Estimates for ideal, clean interfaces

Mo3Si(100)/Ir2P(111) | surrogate r²SCAN+rVV10 | work per unit area to separate the interface into two free surfaces: 4.64 J m⁻²
P63/mmc MoTe2(0001) on Fm-3m K2O(111) | surrogate r²SCAN+rVV10 | work per unit area to separate the interface into two free surfaces: 0.23 J m⁻²
ZrSi2(010)/SrMg(100) | surrogate r²SCAN+rVV10 | work per unit area to separate the interface into two free surfaces: 2.45 J m⁻²
NbIr(101)/ZrSi2(021) | surrogate r²SCAN+rVV10 | work per unit area to separate the interface into two free surfaces: 3.8 J m⁻²
FeB-structured TiSi(110) covered by Zn(0001) | surrogate r²SCAN+rVV10 (remark: this method has passed no lab check, and failed one on pairs that react) | reversible work per unit area to separate the interface into two free surfaces: 1.85 J m⁻²
RbBr(100)/TlInTe2(110) | surrogate r²SCAN+rVV10 | work per unit area to separate the interface into two free surfaces: 0.21 J m⁻²
Ni3B(010)/Ba3V2O8(0001) | surrogate r²SCAN+rVV10 (remark: this method failed a lab check: work of separation) | work per unit area to separate the interface into two free surfaces: 1.04 J m⁻²
RbHoSe2(10-14)/AlSb(110) | surrogate r²SCAN+rVV10 | work per unit area to separate the interface into two free surfaces: 0.54 J m⁻²
YPd3(111)/Zr3AlN(001) | surrogate r²SCAN+rVV10 | work per unit area to separate the interface into two free surfaces: 3.15 J m⁻²
orthorhombic SrZrO3(001)/NiFe2O4(100) [spinel (110)] | surrogate r²SCAN+rVV10 | work per unit area to separate the interface into two free surfaces: 3.02 J m⁻²
Ta3AlC2(0001)/Pt3Si(110) | surrogate r²SCAN+rVV10 | work per unit area to separate the interface into two free surfaces: 5.4 J m⁻²
V8N(100)/CuGaTe2(110) | surrogate r²SCAN+rVV10 (remark: this method failed a lab check: work of separation) | work per unit area to separate the interface into two free surfaces: 2.71 J m⁻²
TiSi2(001) [Cmcm]/BaPdS2(110) | surrogate r²SCAN+rVV10 (remark: this method failed a lab check: work of separation) | work per unit area to separate the interface into two free surfaces: 0.74 J m⁻²
PtGe2(101)/NaScO2(10-14) | surrogate r²SCAN+rVV10 (remark: this method failed a lab check: work of separation) | work per unit area to separate the interface into two free surfaces: 0.89 J m⁻²
FeSn(20-21)/RbSmSe2(10-14) | surrogate r²SCAN+rVV10 (remark: this method failed a lab check: work of separation) | work per unit area to separate the interface into two free surfaces: 0.75 J m⁻²
PtGe(101)/Tl(0001) | surrogate r²SCAN+rVV10 | work per unit area to separate the interface into two free surfaces: 1.51 J m⁻²
Y2BiO2(001)/KPrS2(10-14) | surrogate r²SCAN+rVV10 (remark: this method failed a lab check: work of separation) | work per unit area to separate the interface into two free surfaces: 0.9 J m⁻²
P-3m1 Ti2O(01-11) on Fd-3m LaMg2(110) | surrogate r²SCAN+rVV10 | work per unit area to separate the interface into two free surfaces: 1.91 J m⁻²
Cu3Al(001)/GeSb2Te4(0001) | surrogate r²SCAN+rVV10 (remark: this method failed a lab check: work of separation) | work per unit area to separate the interface into two free surfaces: 0.91 J m⁻²
GaSb(110)/CuCrO2(1-102) | surrogate r²SCAN+rVV10 | work per unit area to separate the interface into two free surfaces: 0.9 J m⁻²
CoGe2(110)/SrPd5(10-10) | surrogate r²SCAN+rVV10 | work per unit area to separate the interface into two free surfaces: 3.55 J m⁻²
LaNi2(110)/SrH2(100) | surrogate r²SCAN+rVV10 (remark: this method failed a lab check: work of separation) | work per unit area to separate the interface into two free surfaces: 1.55 J m⁻²
PtAl(111)/PtTe(0001) | surrogate r²SCAN+rVV10 | work per unit area to separate the interface into two free surfaces: 1.78 J m⁻²
YScO3(100)/LaGaO3(001) | surrogate r²SCAN+rVV10 | work per unit area to separate the interface into two free surfaces: 3.03 J m⁻²